Surrogate-model predictions

| crystal | functional | remark | work of separation [J m-2] |
|---|---|---|---|
| Chevrel-phase Mo3Te4(10-11) on a ferroelectric orthorhombic HfO2(100) substrate | estimated r2SCAN+rVV10 | this method failed a lab check: work of separation | 0.7 |
| cubic ScPd3(100) on a body-centered cubic Nb(111) substrate | estimated r2SCAN+rVV10 | - | 3.7 |
| tetragonal VNi3(101) on a rhombohedral RbTmO2(10-14) substrate | estimated r2SCAN+rVV10 | this method failed a lab check: work of separation | 2.5 |
| trigonal Te(10-10) on a tetragonal KrF2(112) substrate | estimated r2SCAN+rVV10 | - | 0.8 |
| tetragonal Co2B(101) on an orthorhombic Ca3SiO(100) substrate | estimated r2SCAN+rVV10 | this method failed a lab check: work of separation | 1.9 |
| P6222 NbGe2(0001) on Fdd2 PtF4(100) | estimated r2SCAN+rVV10 | this method failed a lab check: work of separation | 2.8 |
| hexagonal Ti(10-11) on a cubic ZrRh3(110) substrate | estimated r2SCAN+rVV10 | - | 5.7 |
| Cmcm TaB(111) on F-43m NbFeSb(110) | estimated r2SCAN+rVV10 | this method failed a lab check: work of separation | 3.5 |
| monoclinic Ta6S(001) on a tetragonal Sn(110) substrate | estimated r2SCAN+rVV10 | - | 3.5 |
| face-centered cubic Pd(110) on a rhombohedral Sr2NI(11-20) substrate | estimated r2SCAN+rVV10 | this method failed a lab check: work of separation | 1.9 |
| P63/mmc Cr2AlC(0001) on Immm Ti3B4(001) | estimated r2SCAN+rVV10 | - | 4 |
| cubic PbS(111) on a cubic Ar(111) substrate | estimated r2SCAN+rVV10 | - | 0.1 |
| ε-ZnO2H2(001) on a rhombohedral ScBO3(10-14) substrate | estimated r2SCAN+rVV10 | - | 1.4 |
| bct In(110) on a hexagonal MoSe2(0001) substrate | estimated r2SCAN+rVV10 | this method failed a lab check: work of separation | 0.4 |
| cubic AuZn(100) on an orthorhombic BaI2(001) substrate | estimated r2SCAN+rVV10 | this method failed a lab check: work of separation | 0.5 |
| tetragonal PdHg(111) on a hexagonal NbN(10-10) substrate | estimated r2SCAN+rVV10 | - | 1.6 |
| cubic ScS(100) on a rhombohedral Ti2O3(01-12) substrate | estimated r2SCAN+rVV10 | - | 1.8 |
| orthorhombic Ir2Si(010) on a L12 NbRh3(100) substrate | estimated r2SCAN+rVV10 | - | 5.3 |
| monoclinic CuAl(001) on an orthorhombic SiSe2(110) substrate | estimated r2SCAN+rVV10 | this method failed a lab check: work of separation | 0.7 |
| Pmmn Cu3Sn(001) on Fm-3m VN(100) | estimated r2SCAN+rVV10 | - | 1.1 |
| orthorhombic Mo2C(101) on a palmierite-type Ba3V2O8(01-15) substrate | estimated r2SCAN+rVV10 | this method failed a lab check: work of separation | 1.6 |
| tetragonal TiGa3(112) on a C49 ZrSi2(001) substrate | estimated r2SCAN+rVV10 | - | 2.4 |
| cubic TaIr3(111) on a monoclinic Pd5B2(100) substrate | estimated r2SCAN+rVV10 | - | 4.3 |
| cubic Laves phase MgCu2(111) on a trigonal AlPO4(0001) substrate | estimated r2SCAN+rVV10 | this method failed a lab check: work of separation | 2.2 |
| tetragonal NbRu(101) on an orthorhombic Ag3Sn(001) substrate | estimated r2SCAN+rVV10 | - | 3.1 |
| cubic PtP2(100) on a cubic ZnGa2O4(100) substrate | estimated r2SCAN+rVV10 | - | 2.4 |
| tetragonal XeF2(101) on a triclinic In4Sn3O12(001) substrate | estimated r2SCAN+rVV10 | - | 0.5 |
| pyrite-type PtAs2(100) on an orthorhombic LaAsTe(101) substrate | estimated r2SCAN+rVV10 | - | 0.8 |
| orthorhombic YGe3(010) on an orthorhombic LaLuO3(100) substrate | estimated r2SCAN+rVV10 | this method failed a lab check: work of separation | 1.6 |
| pyrite CoS2(100) on a cubic TiIr3(100) substrate | estimated r2SCAN+rVV10 | - | 3.4 |
| Cmce LaOS(110) on Immm K2PtS2(011) | estimated r2SCAN+rVV10 | - | 0.9 |
| monoclinic LaNbO4(22-1) on a trigonal MgBr2(0001) substrate | estimated r2SCAN+rVV10 | - | 0.3 |